Calculated results with some random noise added

Q: What does approximate HSE06 give for substitutional N on the O sublattice next to Ta on the Hf site in HfO2 [Pca21] (remark: some electrons of N_O–Ta_Hf(-6) may be the host's own; N_O–Ta_Hf(-6) may not be converged; some electrons of N_O–Ta_Hf(-8) may be the host's own; N_O–Ta_Hf(-8) may not be converged)?
A: The -6/-8 thermodynamic level (from VBM) is 5.59 eV.